Estimated by a model fitted to DFT

Compound, Theory, Remark, Result
Mg₂Sn(111)/BaSnF₆(112̄0) junction, ML-estimated r²SCAN+rVV10, -, work of interfacial separation 0.66 J/m2
RuAl(110) bonded to LiCl(001) (rock salt type), ML-estimated r²SCAN+rVV10, this method failed a lab check: a work of adhesion's change between two substrates, work of separation (WoS) 0.47 J/m2